Machine-learning estimates, not calculations

## Au(001)/MgSiN2(100) (β-NaFeO2 type)
ML-predicted r2SCAN+rVV10 results
remark: this method failed its lab check
work of separation: 1.54 J/m²

## Ag3Sn(100) (Pmmn) with an YGe3(021) (Cmcm) overlayer
ML-predicted r2SCAN+rVV10 results
work of separation: 1.47 J/m²

## CoSi2(110) (Fm-3m) with a Co2MnSn(110) (Fm-3m) overlayer
ML-predicted r2SCAN+rVV10 results
work of separation: 3.85 J/m²

## CrB4(001) (Pnnm) with a LiPd(0001) (P-6m2) overlayer
ML-predicted r2SCAN+rVV10 results
work of separation: 3.43 J/m²

## PdSb2(111) (Pa-3) with a TiSi2(111) (Fddd) overlayer
ML-predicted r2SCAN+rVV10 results
work of separation: 2.37 J/m²

## Pb2O3(10-1) (P2_1/c) with a BaPd(010) (Cmcm) overlayer
ML-predicted r2SCAN+rVV10 results
remark: this method failed a lab check: work of separation
work of separation: 1.84 J/m²

## ZnSnAs2(110) (I-42d) with a SiO2(10-11) (P3_221) overlayer
ML-predicted r2SCAN+rVV10 results
work of separation: 1.24 J/m²

## Ca(111)/ZnWO4(010) (wolframite type)
ML-predicted r2SCAN+rVV10 results
remark: this method failed a lab check: a work of adhesion's change between two substrates
work of separation: 1.88 J/m²

## Th(100) (Fm-3m) with a Ti3Al(0001) (P6_3/mmc) overlayer
ML-predicted r2SCAN+rVV10 results
work of separation: 2.84 J/m²

## HfSiS(001) (P4/nmm) with a MoN(10-10) (P6_3mc) overlayer
ML-predicted r2SCAN+rVV10 results
work of separation: 0.88 J/m²

## K3AuO(110) (Pm-3m) with a Ni3C(11-23) (R-3c) overlayer
ML-predicted r2SCAN+rVV10 results
remark: this method failed a lab check: work of separation
work of separation: 0.75 J/m²

## Pm-3m TmTl(100) on C2/c GdNbO4(110)
ML-predicted r2SCAN+rVV10 results
remark: this method failed a lab check: work of separation
work of separation: 2.05 J/m²

## P63mc GaN(0001)B on P-3m1 MgCl2(0001)
ML-predicted r2SCAN+rVV10 results
work of separation: 0.2 J/m²

## P-4m2 HgCdTe2(001) [zincblende (100)] on Fm-3m NaBr(100)
ML-predicted r2SCAN+rVV10 results
work of separation: 0.21 J/m²

## P-3m1 Ni2In3(10-10) on I-42d ZnGeAs2(110)
ML-predicted r2SCAN+rVV10 results
remark: this method failed a lab check: work of separation
work of separation: 1.63 J/m²

## Zr2Se(010) (Pnnm) with a MgPd(100) (Pm-3m) overlayer
ML-predicted r2SCAN+rVV10 results
work of separation: 3.03 J/m²

## La2TiO5(001) (Pnma) with an YbPd(110) (Pm-3m) overlayer
ML-predicted r2SCAN+rVV10 results
remark: this method failed a lab check: work of separation
work of separation: 1.5 J/m²

## Er2O2Se(01-11) (P-3m1) with a BaMg2Sb2(10-11) (P-3m1) overlayer
ML-predicted r2SCAN+rVV10 results
work of separation: 0.66 J/m²

## Fm-3m PtSn2(111) on I41/a BaWO4(001)
ML-predicted r2SCAN+rVV10 results
remark: this method failed a lab check: work of separation
work of separation: 0.4 J/m²

## Fm-3m Rb2TeCl6(100) on I-42m NiSi3P4(100)
ML-predicted r2SCAN+rVV10 results
work of separation: 0.35 J/m²

## Bi2GeO5(110) (Cmc2_1) with a WO3(001) (P4/nmm) overlayer
ML-predicted r2SCAN+rVV10 results
work of separation: 0.3 J/m²

## LaRh2(100) (Fd-3m) with a FeCo(110) (Pm-3m) overlayer
ML-predicted r2SCAN+rVV10 results
work of separation: 3.25 J/m²

## R-3m Ca2AsI(10-14) on Fm-3m NaCl(100)
ML-predicted r2SCAN+rVV10 results
work of separation: 0.33 J/m²

## PdCu3(111) (Pm-3m) with a LaCu2(10-11) (P6/mmm) overlayer
ML-predicted r2SCAN+rVV10 results
work of separation: 2.87 J/m²

## ScTaO4(010) (P2/c) with a SiO2(001) (I-42d) overlayer
ML-predicted r2SCAN+rVV10 results
work of separation: 2.42 J/m²

## AgTcO4(112) (I4_1/a) with a Si(111) (Fd-3m) overlayer
ML-predicted r2SCAN+rVV10 results
work of separation: 2.32 J/m²

## Mg4Nb2O9(0001) (P-3c1) with a Mg4Ta2O9(0001) (P-3c1) overlayer
ML-predicted r2SCAN+rVV10 results
work of separation: 2.2 J/m²

## Xe(111) (Fm-3m) with a Rh(111) (Fm-3m) overlayer
ML-predicted r2SCAN+rVV10 results
remark: this method failed a lab check: work of separation
work of separation: 0.26 J/m²

## Nb3Pt(111) (Pm-3n) with a ZrW2(100) (Fd-3m) overlayer
ML-predicted r2SCAN+rVV10 results
work of separation: 5.18 J/m²

## P4/mmm TiAl(101) on Pm-3n Mo3Si(100)
ML-predicted r2SCAN+rVV10 results
work of separation: 4.08 J/m²

## BaMoO4(101) (I4_1/a) with an IrSi(011) (Pnma) overlayer
ML-predicted r2SCAN+rVV10 results
remark: this method failed a lab check: work of separation
work of separation: 0.88 J/m²

## Ge2As2Te5(0001) (P-3m1) with a CsICl2(11-20) (R-3m) overlayer
ML-predicted r2SCAN+rVV10 results
work of separation: 0.23 J/m²